Estimates from a network trained on simulations:

- SeO2 (P41212, #92), (100) surface plane: ML-r2SCAN+U+rVV10 surface energy σ 0.45 J m⁻²
- Zn2SnSe4 (I-42m, #121), (101) surface plane: ML-r²SCAN surface energy σ 0.39 J m⁻²